Rough figures, taken from calculations and perturbed at random.

At the approximate r2SCAN level, the metastable acceptor ionization energy (0/-) for the La–Ga complex (La_Al–Ga_Al) in alpha-alumina is 6.7 eV.
In this work, the metastable trap level E_t − E_v (+/0) for Hf on Si's site next to O on N's site in beta-Si3N4 (P63/m) at the approximate HSE06 level is about 4.01 eV.
In the case of the Zr–N complex (Zr_In–N_O) in bixbyite indium oxide, the metastable trap level E_t − E_v (2+/+) from approximate PBE0 is 1.69 eV.
Applied to the Na–N complex (Na_Mg–N_O) in rock-salt magnesium oxide, approximate r2SCAN gives the metastable trap level E_t − E_v (2+/+) as -0.24 eV.
Property: metastable trap level E_t − E_v (6+/5+); system: the C–C complex (C_O–C_O) in monoclinic hafnium oxide (remark: C_O–C_O(+6) may not be converged; a level of C_O–C_O may be missing); approximate HSE06 value: about 2.72 eV.
The short answer is that the approximate r2SCAN metastable trap level E_t − E_v (3+/2+) for the Zn–C complex (Zn_Ga–C_O) in β-gallium oxide is 2.62 eV.
For the metastable acceptor ionization energy (0/-) for the Sc–Al complex (Sc_Hf–Al_Zr) in ordered Hf₀.₅Zr₀.₅O₂ (#7, chemically ordered alloy) (remark: the host may rearrange around Al_Zr–Sc_Hf(0); Al_Zr–Sc_Hf can rearrange into a lower defect), the approximate r2SCAN value is about 0.81 eV.
Question: For the Si–F complex (Si_Zr–F_O) in monoclinic zirconia (#14), what is the metastable trap level E_t − E_v (+/0) in approximate HSE06? Answer: about 5.0 eV.
Applied to Ge on Zr's site next to N on O's site in monoclinic ZrO2 (P21/c), approximate r2SCAN gives the metastable trap level E_t − E_v (3+/2+) as about 2.0 eV.
Approximate r2SCAN metastable trap level E_t − E_v (2-/3-) for the N–Y complex (Nᵢ–Y_Al) in wurtzite aluminum nitride (#186): about 3.77 eV.
Turning to the N–N complex (N_O–N_O) in cubic scandium oxide, the approximate r2SCAN metastable acceptor ionization energy (0/-) amounts to 2.3 eV.
The approximate HSE06 functional places the metastable trap level E_t − E_v (+/0) for the O–Si complex (Oᵢ–Si_Al) in alpha-alumina at about 3.89 eV.
